Machine-learning estimates, not calculations

When NbSb$_{2}$(20$\bar{1}$) on top of Bi$_{2}$Te$_{2}$Se(0001) is calculated with surrogate r²SCAN+rVV10 (remark: this method failed a lab check: work of separation), the work per unit area to separate the interface into two free surfaces is 0.37 J m-2.
We ran surrogate r²SCAN+rVV10 on Pm-3n V3Si(110) on Fm-3m Rh2P(110) and found that its work per unit area to separate the interface into two free surfaces is 4.64 J m-2.
When P-31c Ti3O(0001) on Pm-3m Sc3InN(110) is calculated with surrogate r²SCAN+rVV10, the work per unit area to separate the interface into two free surfaces is 2.49 J m-2.
When ScVO$_{4}$(110) on top of BaTiF$_{6}$(11$\bar{2}$0) is calculated with surrogate r²SCAN+rVV10, the work per unit area to separate the interface into two free surfaces is 0.44 J m-2.
When Ta$_{2}$GaC(0001) on top of HfTe$_{2}$(0001) is calculated with surrogate r²SCAN+rVV10, the work per unit area to separate the interface into two free surfaces is 1.45 J m-2.
We ran surrogate r²SCAN+rVV10 on Pd(111) on a ScN(001) (rock salt type) substrate (remark: this method failed its lab check) and found that its reversible work per unit area to separate the interface into two free surfaces is 2.16 J m-2.
We ran surrogate r²SCAN+rVV10 on ZnO$_{2}$H$_{2}$(001) on top of GdGaO$_{3}$(110) and found that its work per unit area to separate the interface into two free surfaces is 1.99 J m-2.
We ran surrogate r²SCAN+rVV10 on Fm-3m Co2FeSi(110) on I-42d CuInSe2(110) (remark: this method failed a lab check: work of separation) and found that its work per unit area to separate the interface into two free surfaces is 1.97 J m-2.
When Cmcm VB(001) on R-3m PdCoO2(01-12) is calculated with surrogate r²SCAN+rVV10, the work per unit area to separate the interface into two free surfaces is 3.18 J m-2.
We ran surrogate r²SCAN+rVV10 on CuAl$_{2}$(110) on top of HfB$_{2}$(0001) and found that its work per unit area to separate the interface into two free surfaces is 4.02 J m-2.
When Cr(110) on a CaSnO$_{3}$(001) (orthorhombic perovskite type) substrate is calculated with surrogate r²SCAN+rVV10 (remark: this method failed a lab check: a work of adhesion's change between two substrates), the reversible work per unit area to separate the interface into two free surfaces is 3.22 J m-2.
We ran surrogate r²SCAN+rVV10 on Ru$_{2}$Si(100) on top of Bi$_{2}$GeO$_{5}$(100) (remark: this method failed a lab check: work of separation) and found that its work per unit area to separate the interface into two free surfaces is 2.67 J m-2.
When Ta$_{3}$AlC$_{2}$(0001) on top of Mo$_{2}$C(010) is calculated with surrogate r²SCAN+rVV10, the work per unit area to separate the interface into two free surfaces is 5.3 J m-2.
When LaNi$_{2}$(100) on top of YPt$_{3}$(100) is calculated with surrogate r²SCAN+rVV10, the work per unit area to separate the interface into two free surfaces is 3.77 J m-2.
When Al(100) on top of SrWO$_{4}$(112) is calculated with surrogate r²SCAN+rVV10 (remark: this method failed a lab check: work of separation), the work per unit area to separate the interface into two free surfaces is 0.59 J m-2.
We ran surrogate r²SCAN+rVV10 on WN(10$\bar{1}$2) on top of BaSrTi$_{2}$O$_{6}$(110) [perovskite (100)] (remark: this method failed a lab check: work of separation) and found that its work per unit area to separate the interface into two free surfaces is 3.12 J m-2.
We ran surrogate r²SCAN+rVV10 on F-43m TiCoSb(100) on I4/mmm Ba2SnO4(001) and found that its work per unit area to separate the interface into two free surfaces is 1.29 J m-2.
When Fm-3m Pb(111) on Fm-3m HgF2(111) is calculated with surrogate r²SCAN+rVV10 (remark: this method failed a lab check: work of separation), the work per unit area to separate the interface into two free surfaces is 1.42 J m-2.
When cubic TaN(100) on top of TaAs(103) is calculated with surrogate r²SCAN+rVV10, the work per unit area to separate the interface into two free surfaces is 2.08 J m-2.
When PtSn$_{2}$(110) on top of CrSi$_{2}$(10$\bar{1}$0) is calculated with surrogate r²SCAN+rVV10 (remark: this method failed a lab check: work of separation), the work per unit area to separate the interface into two free surfaces is 2.32 J m-2.
When Hf(10$\bar{1}$1) on top of LiZn(111) is calculated with surrogate r²SCAN+rVV10, the work per unit area to separate the interface into two free surfaces is 2.05 J m-2.
When Pd(001) on a LaOCl(001) (matlockite type) substrate is calculated with surrogate r²SCAN+rVV10 (remark: this method failed a lab check: a work of adhesion's change between two substrates), the reversible work per unit area to separate the interface into two free surfaces is 0.74 J m-2.
When ScRh$_{3}$(100) on top of TaN(10$\bar{1}$0) (P$\bar{6}$m2) is calculated with surrogate r²SCAN+rVV10, the work per unit area to separate the interface into two free surfaces is 3.09 J m-2.
We ran surrogate r²SCAN+rVV10 on Bi$_{4}$Se$_{3}$(0001) on top of InP(111)B (remark: this method failed a lab check: work of separation) and found that its work per unit area to separate the interface into two free surfaces is 0.44 J m-2.
We ran surrogate r²SCAN+rVV10 on Mo$_{3}$Si(110) on top of TaAs$_{2}$(20$\bar{1}$) and found that its work per unit area to separate the interface into two free surfaces is 3.48 J m-2.
We ran surrogate r²SCAN+rVV10 on Ge$_{2}$ON$_{2}$(100) on top of RbO(011) and found that its work per unit area to separate the interface into two free surfaces is 1.13 J m-2.
We ran surrogate r²SCAN+rVV10 on I41/amd MoB(001) on R-3m RbDyO2(10-14) (remark: this method failed a lab check: work of separation) and found that its work per unit area to separate the interface into two free surfaces is 0.96 J m-2.
When Sr$_{2}$TiO$_{4}$(001) on top of PtGeSe(100) is calculated with surrogate r²SCAN+rVV10, the work per unit area to separate the interface into two free surfaces is 0.84 J m-2.
When P42/mnm RuIn3(101) on I4/mmm Ca4Bi2O(001) is calculated with surrogate r²SCAN+rVV10, the work per unit area to separate the interface into two free surfaces is 0.97 J m-2.
When hexagonal La(0001) on top of cubic ZnS(100) is calculated with surrogate r²SCAN+rVV10 (remark: this method failed a lab check: work of separation), the work per unit area to separate the interface into two free surfaces is 2.34 J m-2.
We ran surrogate r²SCAN+rVV10 on NbGe$_{2}$(10$\bar{1}$0) on top of Mo$_{3}$B$_{2}$(201) and found that its work per unit area to separate the interface into two free surfaces is 3.5 J m-2.
When ThSe(100) on top of WB$_{2}$(10$\bar{1}$2) is calculated with surrogate r²SCAN+rVV10, the work per unit area to separate the interface into two free surfaces is 2.49 J m-2.